Machine-learning estimates, not calculations

Compound  Space group  Case  Functional  Remark  Result
alpha-GaN  -  interstitial F next to As on the N sublattice  ML-HSE06  shallow levels aren't counted  position of the +1/-1 level above the VBM 1.25 eV
cubic BN  -  O_N substitutional defect in the first coordination shell of a single Ca atom replacing B  estimated HSE06  shallow levels aren't counted  0/-1 level, VBM-referenced 5.62 eV
HfZrO4  Pc  substitutional I on the O site and the Lu_Hf substitutional defect side by side, an ordered alloy  ML-predicted HSE06  shallow levels aren't counted  (+4/+2) level measured from the valence band maximum 0.77 eV
bixbyite Sc2O3  -  single Mg atom replacing Sc in the first coordination shell of the F_i defect  surrogate HSE06  -  energy lowering upon pairing, Mg_Sc(-1) + F_i(-1) → Mg_Sc–F_i(-2) -0.09 eV